Neural-network predictions (not simulated directly).

| formula | symmetry | case | theory | remark | result |
|---|---|---|---|---|---|
| Cu₅Pt₆(110) surface | I4/mmm | - | ML-DFT (r2SCAN) | - | work function φ 5.26 eV |
| copper indium diselenide | I4̄2d | Mn substituting for Cu (Mn_{Cu}) | ML-hybrid DFT (HSE06) | further charges may be stable | (+/0) thermodynamic transition level above the valence band edge 0.81 eV |
| CaFe₃In₃PbO₁₂ | Cmc2₁ | - | ML-r²SCAN+U | - | shear modulus G 64 GPa |
| amorphous Ti38P25Ni19Ge18 oxide | - | - | ML-r²SCAN+rVV10 | a learned potential made the glass | per-atom formation energy -2.57 eV per atom |
| glassy Al₀.₇₂Y₀.₁₅La₀.₁₃O₁.₅ | - | - | ML-r²SCAN+rVV10 | a learned potential made the glass | per-atom formation energy -3.41 eV per atom |
| NbGaSi2 | P4/nmm | - | ML-DFT (r2SCAN) | - | estimated Eg 0.00 eV |
| LaAl₀.₂₅Sc₀.₇₅O₃–La₀.₅Bi₀.₅LuO₃ heterointerface (substrate: CaSnO₃(001)) | - | - | an ML model of a dielectric-dependent hybrid with spin–orbit coupling | this method failed a lab check | band offset CBM(La₀.₅Bi₀.₅LuO₃) − CBM(LaAl₀.₂₅Sc₀.₇₅O₃) -1.45 eV |
| Ag₂HgSiS₄ | Pc | - | ML-r²SCAN+rVV10 | without LO-TO splitting | top zone-centre optical mode 510 1/cm |
| Hf₂Ti₃Si₄ | P2₁/c | - | ML-DFT (r2SCAN) | - | plasma energy ħω_p 2.91 eV |
| Th2Ag3Bi3Pt27Au3 | Imma | - | ML-DFT (r2SCAN) | - | enthalpy of formation -0.30 eV per atom |
| PbSiS₃ | P2₁/c | - | ML-DFT (r2SCAN) | - | CBM effective mass 0.80 mₑ |
| amorphous Ti0.9Zn0.1O1.38N0.35 on monolayer MoTe2 | - | - | ML-r²SCAN with hybrid band edges | a learned potential made the glass; this method failed a lab check | conduction-edge offset (Ti₀.₉Zn₀.₁O₁.₃₈N₀.₃₅ relative to MoTe₂) -0.01 eV |
| Al0.375Ga0.625P/AlP on GaAs0.1875P0.8125(001) | - | - | ML-HSE06 with spin–orbit coupling | this method failed a lab check | band offset CBM(AlP) − CBM(Al₀.₃₇₅Ga₀.₆₂₅P) -0.37 eV |
| SrGe₂Te₂ | P2/m | - | ML-r²SCAN+rVV10 | - | B0 33.8 GPa |
| BeCr₂S₄ | Fd3̄m | - | ML-DFT (r2SCAN) | - | hole effective mass mp* 1.71 mₑ |
| ZrHf₂Sn₃ | Pnma | - | ML-DFT (r2SCAN) | - | shear modulus G 44.9 GPa |
| ZrGa₃FeO₇ | P2₁/c | - | ML-r²SCAN+rVV10 | - | hole effective mass mp* 21.1 mₑ |
| glassy Sn₀.₈Y₀.₁₂Ge₀.₀₈O₁.₉₄ | - | - | ML-r²SCAN+rVV10 | a learned potential made the glass | per-atom formation energy -1.96 eV per atom |
| rhodium(111)/lithium metasilicate (100) (lithium metasilicate type) stack | - | - | ML-r²SCAN+rVV10 with HSE06 band edges | - | n-type barrier height 3.65 eV |
| ThCo₄Ga | Cccm | - | ML-DFT (r2SCAN) | - | plasma energy ħω_p 3.05 eV |
| SiO₂/HfO₂ (amorphous, oxide dipole layer with Sr/Nb = 75/25) | - | - | ML-DFT (r2SCAN) | a learned potential made the glass; this method failed a lab check; the HfO2 is largely crystalline | ΔVT -0.963 V |
| amorphous Zr43Ta41Pb16 oxide | - | - | ML-r²SCAN+rVV10 | a learned potential made the glass | Young's modulus 92 GPa |
| Ni₅S₂O₃ | P222₁ | migration of the Ni vacancy, ion charge: 1, path: the easiest | ML-HSE06 on a learned potential's paths | - | migration energy 0.77 eV |
| Cu₂SiS₃(001) surface | P4₂/mnm | - | ML-DFT (r2SCAN) | - | ionization energy 5.00 eV |
| Sr₂LaPaO₆(100) surface | P2₁/c | - | ML-DFT (r2SCAN) | - | γ_surf 0.94 J m-2 |
| MnN₄ | I4₁/amd | - | ML-DFT (PBEsol) | - | shear modulus G 29.5 GPa |
| HgS | P3221 | Li on Hg's site, in the growth that favours it most | ML-r²SCAN+rVV10 with HSE06 band edges | further charges may be stable | energy of defect formation with the Fermi level at the gap centre 0.49 eV |
| trigonal SrMg₂Sb₂(101̄1) covered by CsCl-type TbMg(100) | - | - | ML-r²SCAN+rVV10 with HSE06 band edges | this method failed a lab check; 4f levels left out | n-type barrier height 0.12 eV |
| Sr₂Fe₂As₂N(101̄) surface | C2/m | - | ML-DFT (PBEsol) | - | ionization energy 3.43 eV |
| ThFeGe₂(010) surface | P2₁/m | - | ML-DFT (r2SCAN) | - | γ_surf 1.14 J m-2 |
| La₀.₆Si₀.₄O₁.₂₄N₀.₃₁ in contact with InAlAs₂ | - | - | ML-r²SCAN with hybrid band edges | a learned potential made the glass; this method failed a lab check | conduction-edge offset (La₀.₆Si₀.₄O₁.₂₄N₀.₃₁ relative to InAlAs₂) 2.00 eV |
| film of monoclinic strontium metaniobate (101) on rhombohedral aluminum carbide (0001), coincidence cell 2 | - | - | ML-r²SCAN+rVV10 with HSE06 band edges | - | band offset VBM(SrNb₂O₆) − VBM(Al₄C₃) -3.40 eV |